Rough figures, taken from calculations and perturbed at random.

The approximate r2SCAN prediction for the ΔE_m for migration in the (0 0 1) plane of interstitial zinc diffusion in rhombohedral LiTaO3 (q = +2) is 1.7 eV.
For interstitial platinum diffusion in α-quartz SiO2 (q = +2), the upper-bound estimate of the three-dimensional migration energy barrier at the approximate r2SCAN level of theory is 1.8 eV.
As for the phosphorus-vacancy pair (PGe–VO) in alpha-quartz GeO2 (remark: P_Ge–v_O(+3) has rearranged away from the named sites; P_Ge–v_O(+3) may not be converged), the complex binding energy for Fermi level at the host's own trapped hole's level (positive = bound) with approximate HSE06 comes out at -1.51 eV.
We consider interstitial gallium diffusion in zincblende BAs (q = +1) (remark: r2SCAN's barrier changed by -0.38 eV from the smaller supercell to the larger, so it may not be converged in the cell's size; In r2SCAN a form with the displaced host atom further from the guest, or the host further rearranged, lies up to 0.8 eV below the lowest compact form; The lowest form's or the saddle's largest moves, in the smaller cell and then in HSE06, add up to over 0.8 Å, so HSE06's value is less sure), for which the approximate r2SCAN three-dimensional migration energy is about 1.07 eV.
The ideal work of separation (W_sep) obtained with approximate r2SCAN+rVV10 for I4/mmm La2BiO2(101) on C2/m NbSb2(001) is about 1.14 J/m2.
For a system consisting of NbNi3/AlN(0001) (remark: this method failed its lab check), the approximate r2SCAN with HSE06 band edges φ_Bn is about 2.44 eV.
For the Ru(10-11) GB with C_i at site 2 and C_i at site 3, the ΔE_seg per defect at the approximate LDA (VASP, on a learned potential's structure, mesh ang: 32) level of theory is -0.22 eV.
In the approximate HSE06 description of As on Ge's site next to N on O's site in rutile GeO2 (P42/mnm) (remark: As_Ge–N_O(+6) may not be converged; the host may rearrange around As_Ge–N_O(+6)), the metastable (6+/5+) CTL below the CBM is about 3.36 eV.
Modelling Sb for Si in plane 5 (site 3, with 4 Si as neighbours) at a contact of amorphous Ni0.50Si0.50 on Si, sample 4 with approximate HSE06 with spin–orbit coupling, one finds that the E_seg relative to the bulk is about -0.66 eV.
According to approximate HSE06, the complex binding energy for neutral pair from neutral constituents (positive = bound) for the nitrogen-oxygen pair (NP–OP) in InP equals about -0.2 eV.
The acceptor ionization energy (0/-) obtained with approximate HSE06 for Al on Ti's site in anatase TiO2 (I41/amd) is 0.9 eV.
Within approximate r2SCAN, the solute-vacancy binding energy (positive = attractive) for vacancy-mediated chromium diffusion on the copper sublattice in Cu comes to -0.01 eV.
Approximate HSE06 migration barrier E_m in the [0 1 0] direction for interstitial germanium diffusion in ordered crystalline InGaZnO4 (q = +2): about 1.75 eV.
The approximate HSE06 with spin–orbit coupling data give the VBO (AlAs0.6875P0.3125 relative to AlAs0.9375P0.0625) for AlAs0.6875P0.3125/AlAs0.9375P0.0625 on GaAs(001) as -0.1 eV.
The complex binding energy for neutral pair from neutral constituents (positive = bound) that approximate HSE06 assigns to B on Ga's site next to F on N's site in wurtzite GaN (P63mc) is about 1.5 eV.
In this work, the ΔE_seg (In0.5Al0.5As bulk → interface) for substitutional P on the As site at the In0.5Al0.5As/In0.5Ga0.5As(001) interface (incorporated dose: 1.44x10^14 at/cm2) at the approximate r2SCAN level is about -0.05 eV.
